| compound | space group | case | method | result |
|---|---|---|---|---|
| Y2AgNi3F12 | Cmc21 | - | ML-r2SCAN+U | electron effective mass m* 7.1 m₀ |
| La3Mg6Pt2F | I4/mcm | (100) surface | ML-r2SCAN | workfunction 3.01 eV |